Estimated by a model fitted to DFT

crystal	theory	remark	work of separation [J/m²]
cubic Ge(110) covered by tetragonal Ta2B(001)	estimated r2SCAN+rVV10	this method failed a lab check: work of separation	3.42
cubic FeSi(100) covered by monoclinic Co2Al9(001)	estimated r2SCAN+rVV10	this method failed a lab check: work of separation	3.88
cubic ScF3(110) covered by hexagonal YB2(11-20)	estimated r2SCAN+rVV10	this method failed a lab check: work of separation	1.73
cubic Si(110) covered by bcc Cr(100)	estimated r2SCAN+rVV10	this method failed a lab check: work of separation	3.14
CrB-type TaB(010) covered by cubic CoAl(110)	estimated r2SCAN+rVV10	-	4.8
monoclinic Cu2GeSe3(010) covered by rock-salt HoAs(100)	estimated r2SCAN+rVV10	this method failed a lab check: work of separation	0.97
orthorhombic Ba2ZnAs2(010) covered by scheelite-type ZrGeO4(112)	estimated r2SCAN+rVV10	-	1.13
trigonal CaMg2Bi2(0001) covered by tetragonal TaO2(100)	estimated r2SCAN+rVV10	this method failed a lab check: work of separation	0.99
tetragonal NaMgAs(101) covered by hexagonal Mg(0001)	estimated r2SCAN+rVV10	this method failed a lab check: work of separation	0.54
P-6m2 NbN(10-10) on F-43m CdS(110)	estimated r2SCAN+rVV10	this method failed a lab check: work of separation	0.45
Al2O3(100) (β-gallia type)/Tl(0001) interface	estimated r2SCAN+rVV10	this method failed a lab check: a work of adhesion's change between two substrates	0.45
trigonal Sm2O2S(0001) covered by β-TeO3(10-11)	estimated r2SCAN+rVV10	-	2.29
Pm-3m YPt3(100) on Pm-3n Nb3Pt(100)	estimated r2SCAN+rVV10	-	5.31
hexagonal V2AlC(0001) covered by hexagonal La(0001)	estimated r2SCAN+rVV10	-	3.05
Cmcm ScSi(010) on Pmmn Cu3Al(100)	estimated r2SCAN+rVV10	-	2.28
ε-GaSe(0001) covered by orthorhombic AgCuS(001)	estimated r2SCAN+rVV10	-	0.24
tetragonal TaO2(110) covered by hexagonal TaB2(10-11)	estimated r2SCAN+rVV10	-	1.4
Fm-3m Co2MnGe(110) on Cc Ga2Se3(010)	estimated r2SCAN+rVV10	this method failed a lab check: work of separation	1.52
cubic Cu3TaSe4(100) covered by tetragonal Pb2ZrTiO6(110) [perovskite (100)]	estimated r2SCAN+rVV10	-	0.93
rhombohedral CsICl2(11-20) covered by monoclinic ZrS3(001)	estimated r2SCAN+rVV10	-	0.21
rhombohedral GaF3(01-12) covered by hexagonal GaN(10-10)	estimated r2SCAN+rVV10	-	1.06
Fddd TiSi2(111) on Fm-3m Co(100)	estimated r2SCAN+rVV10	-	4.27
cubic BaTe(100) covered by B20 PdGa(100)	estimated r2SCAN+rVV10	this method failed a lab check: work of separation	1.14
α-Ti2Se(010) covered by orthorhombic PtSi(011)	estimated r2SCAN+rVV10	-	2.99